Estimates from a network trained on simulations for possibly hypothetical materials (not simulated directly):

TiW2O8 in P213 | ML-r²SCAN+SOC | r2SCAN gap with the coupling: 3.32 eV
Cs₂Pb(SeO₄)₂ in #166 | ML-r²SCAN+SOC | r2SCAN gap with the coupling: 4.12 eV
Sr₉H₈BrCrOSe in #2 | ML-r²SCAN+SOC | r2SCAN gap with the coupling: 0.69 eV
CoSBr in F-43m | ML-r²SCAN+SOC | r2SCAN gap with the coupling: 0.74 eV